Calculated results with some random noise added

baddeleyite-type hafnium dioxide, N(O) center by approximate HSE06 -> (-1/+2) level relative to the valence band maximum 1.03 eV
alpha-quartz SiO2 (space group P3221), Ge on Si's site next to a vacancy of O by approximate HSE06 (remark: Ge_Si–v_O(+2) may not be converged) -> (0/+2) level relative to the valence band maximum 2.19 eV
HfZrO4 (space group Pc), Ta on Hf's site next to a vacancy of O, an ordered alloy by approximate HSE06 (remark: some electrons of Ta_Hf–v_O(-5) may be the host's own; Ta_Hf–v_O(-5) may not be converged) -> (-5/-3) level relative to the valence band maximum 5.79 eV